Neural-network predictions for materials that may not exist (not simulated directly):

With ML-r2SCAN+rVV10, we obtain for amorphous Se0.46Ge0.32As0.22 (remark: a learned potential made the glass) a Young's modulus (Y) of 24.7 GPa.